# Neural-network predictions for materials that may not exist

formula & space group & system & functional & remark & result \\
\hline
amorphous Ge20Si12Te49Se19 & - & - & an ML model of a learned potential & - & density 4.61 g/cm³ \\
In0.5625Al0.4375As0.4375Sb0.5625/In0.25Al0.1875Ga0.5625Sb heterostructure on Al0.9375Ga0.0625As0.4375Sb0.5625(001) & - & - & ML-HSE06+SOC & this method failed a lab check & electron barrier from the first layer into the second 0.15 eV \\
In6Al2Sb15Te5 & P2/c, no. 13 & - & ML-r²SCAN+rVV10 & - & estimated band gap 0.00 eV \\
β-Al1.25In0.5Ga0.25O3/β-In0.5Al0.5GaO3 heterostructure on β-Al0.25Ga1.75O3(010) & - & - & an ML model of a dielectric-dependent hybrid+SOC & this method failed a lab check & hole barrier from the first layer into the second -0.35 eV \\
CrMgF5 & P212121, no. 19 & - & ML-r²SCAN+U & without LO-TO splitting & highest zone-center phonon frequency 669 cm-1 \\
Mn2Si4Ni3Pt4W10 & I4/mmm & - & ML-DFT-r2SCAN & - & estimated band gap 0.00 eV \\
HfSiS/WSSe monolayer (Se side down) contact & - & - & ML-r²SCAN+rVV10 & - & unrelaxed work of separation 0.30 J/m² \\
Ca2Ba3Ge2N6 & C2/c, no. 15 & substitutional carbon on the nitrogen site, optimal growth conditions for forming the defect & ML-r²SCAN with HSE06 band edges & further charges may be stable & formation energy with Fermi level in mid gap 2.52 eV \\
La2ThTe4 & I-42d & (101) surface & an ML model of the study of adsorption in HSE06 (starting from r²SCAN+rVV10's structures) & - & adsorption energy of H by HSE06 -0.92 eV \\
Al15Pr9Sr2O40 & Ia-3d, no. 230 & substitutional chlorine on the oxygen site, optimal growth conditions for forming the defect & ML-r²SCAN with HSE06 band edges & further charges may be stable & formation energy with Fermi level in mid gap 2.25 eV \\
Fm-3m MgO(100) on R-3m RbLuS2(0001) & - & - & ML-r²SCAN+rVV10 & this method failed a lab check & work of separation 0.14 J/m² \\
AlMgCe3S7 & P63, no. 173 & - & ML-DFT-r2SCAN & - & formation energy -2.11 eV/atom \\
SnNb3 (100) & I4/mmm, no. 139 & - & ML-DFT-r2SCAN & - & work function 4.20 eV \\
AlGaCaTe4 & P4/nbm, no. 125 & - & ML-r²SCAN+rVV10 & - & mean electron effective mass 0.251 m_e \\
HfO2/CuNi interface & - & - & ML-DFT-r2SCAN & a learned potential made the glass; this method failed a lab check & effective work function 4.19 eV \\
CdCN2 (10-11) & P63/mmc, no. 194 & from the bulk band edges & ML-DFT-r2SCAN & - & ionization energy 5.25 eV \\